Estimates for ideal, clean interfaces

| Compound | Method | Remark | Interfacial work of separation [J/m2] |
|---|---|---|---|
| antiperovskite Ti3AlN(100) deposited on body-centered tetragonal In(110) | estimated r2SCAN+rVV10 | - | 1.91 |
| Fm-3m ScSe(100) on P63/mmc TiSe(10-10) | estimated r2SCAN+rVV10 | - | 0.42 |
| cubic Xe(111) deposited on cubic BaF2(111) | estimated r2SCAN+rVV10 | - | 0.16 |
| anti-ThCr2Si2-type Gd2BiO2(001) deposited on cubic LaPd3(100) | estimated r2SCAN+rVV10 | - | 3.23 |
| Pm-3m YB6(110) on I4/m Nb5Te4(100) | estimated r2SCAN+rVV10 | - | 0.59 |
| tetragonal BaHfN2(001) deposited on hexagonal SrCuAs(10-10) | estimated r2SCAN+rVV10 | - | 1.27 |
| hexagonal LiPd(10-11) deposited on tetragonal WSi2(101) | estimated r2SCAN+rVV10 | - | 2.85 |
| C40 NbGe2(0001) deposited on cubic InP(111)A | estimated r2SCAN+rVV10 | this method failed a lab check: work of separation | 1.67 |
| tetragonal ZnSiAs2(100) deposited on tetragonal BaTiO3(100) | estimated r2SCAN+rVV10 | - | 0.4 |
| I4/mcm TiSb2(112) on R-3m PdCoO2(01-12) | estimated r2SCAN+rVV10 | - | 1.92 |
| Ni(001) on a Ti-terminated Ti2AlC(0001) (211 MAX type) substrate | estimated r2SCAN+rVV10 | this method has passed no lab check, and failed one on pairs that react | 5.3 |
| cubic Ca(110) deposited on monoclinic Hf2Te(001) | estimated r2SCAN+rVV10 | - | 1.1 |